# Output of a DFT surrogate (not calculations)

- non-crystalline SiTiYON (18.9 at.% Si, 9.4 at.% Ti, 6.6 at.% Y, 61.8 at.% O and 3.3 at.% N): an ML model of a learned potential mass density ρ_m 3.28 g/cm^3
- Y₂ScVO₆ (space group R3): ML-r²SCAN+U (remark: without LO-TO splitting) highest Γ-point phonon frequency 659 cm^-1
- CrMnAsF (space group P2/m): ML-r²SCAN+rVV10 free-carrier plasma frequency 2.17 eV
- CaMgSiS₄ (space group Pnma): ML-r²SCAN+rVV10 B_0 53 GPa
- Ba₂GeTe₄ (space group P2₁2₁2), (013) facet, from the bulk band edges: ML-r²SCAN+rVV10 valence band maximum below the vacuum level 4.46 eV
- ErAlSi (space group Pnma), (101) facet: ML-r2SCAN surface energy σ 1.25 J m⁻²
- BaNpVO6 (space group P3): ML-r2SCAN (remark: without LO-TO splitting) highest Γ-point phonon frequency 758 cm^-1
- Th2NiPd3 (space group Fmmm), neutral Pd vacancy, Pd-rich: ML-r2SCAN ΔE_f 1.80 eV